According to ML-r2SCAN, a K/AlGaN₂(101̄0) Schottky contact has an interfacial energy of 1.6 J m-2.

According to ML-r2SCAN, ZrNi on Si(110) has an interfacial energy of -0.3 J m-2.

At the ML-r2SCAN level, a Pd₃Sn/SiGe(001) Schottky contact shows an interfacial energy of 0.1 J m-2.

At the ML-r2SCAN level, a HfSi/O-terminated diamond(111) Schottky contact shows an interfacial energy of -5.0 J m-2.

At the ML-r2SCAN level, VPt3 on AlGaN2(0001) shows an interfacial energy of 1.4 J m-2.

At the ML-r2SCAN level, a WIr₃/Ge(111) Schottky contact shows an interfacial energy of 1.1 J m-2.

According to ML-r2SCAN, a La₃Sn₇/Si(110) Schottky contact, with Sn segregated at the interface has an interfacial energy of 0.6 J m-2.

According to ML-r2SCAN, a W₂B/GaAs(001) Schottky contact has an interfacial energy of 2.1 J m-2.

According to ML-r2SCAN, a NbRh₃/H-terminated diamond(001) Schottky contact has an interfacial energy of 2.7 J m-2.

At the ML-r2SCAN level, a CuZn/Cd₂SeTe(001) Schottky contact shows an interfacial energy of 0.8 J m-2.

According to ML-r2SCAN, a V₃Ir/F-terminated diamond(001) Schottky contact has an interfacial energy of -0.9 J m-2.

According to ML-r2SCAN, a CoGa/AlN(101̄0) Schottky contact has an interfacial energy of 2.0 J m-2.

According to ML-r2SCAN, a ZrGa/ZnO(0001̄) Schottky contact has an interfacial energy of -3.5 J m-2.

According to ML-r2SCAN, a Nb₃Pt/6H-SiC(0001) Schottky contact has an interfacial energy of 1.6 J m-2.

At the ML-r2SCAN level, an Y/CdTe(001) Schottky contact shows an interfacial energy of -2.0 J m-2.

According to ML-r2SCAN, TiGa3 on InAlP2(001) has an interfacial energy of 0.7 J m-2.

According to ML-r2SCAN, a VPt₂/Ge(110) Schottky contact has an interfacial energy of 0.4 J m-2.

According to ML-r2SCAN, VNi2 on AlGaSb2(110) has an interfacial energy of 0.7 J m-2.

According to ML-r2SCAN, a Ti₂Pd₃/AlGaN₂(101̄0) Schottky contact has an interfacial energy of 0.3 J m-2.

At the ML-r2SCAN level, a Sc₃Si₅/3C-SiC(001) Schottky contact shows an interfacial energy of 1.8 J m-2.

According to ML-r2SCAN, VIr3 on 4H-SiC(000-1) has an interfacial energy of 1.2 J m-2.

According to ML-r2SCAN, HfGe on CdZnTe2(001) has an interfacial energy of 0.7 J m-2.

At the ML-r2SCAN level, ErPt3 on InGaAs2(110) shows an interfacial energy of 0.4 J m-2.

At the ML-r2SCAN level, an AgZn/GaAs(110) Schottky contact shows an interfacial energy of 0.8 J m-2.

According to ML-r2SCAN, a Zr₃Ir/InGaP₂(110) Schottky contact has an interfacial energy of -0.7 J m-2.

According to ML-r2SCAN, a HfB₂/Ga₂AsP(001) Schottky contact has an interfacial energy of 1.7 J m-2.

At the ML-r2SCAN level, a ScCu₂Ga/CdS(0001) Schottky contact shows an interfacial energy of -1.4 J m-2.

At the ML-r2SCAN level, a NbNi₃/AlN(0001) Schottky contact shows an interfacial energy of 2.4 J m-2.

At the ML-r2SCAN level, a Mo₅Si₃/GaP(001) Schottky contact shows an interfacial energy of 1.4 J m-2.

According to ML-r2SCAN, a CoGa/F-terminated diamond(001) Schottky contact has an interfacial energy of -3.0 J m-2.

According to ML-r2SCAN, a Ta₂Ni/Ge(001) Schottky contact has an interfacial energy of 0.7 J m-2.

According to ML-r2SCAN, a ZrRu/AlGaAs₂(001) Schottky contact has an interfacial energy of 0.8 J m-2.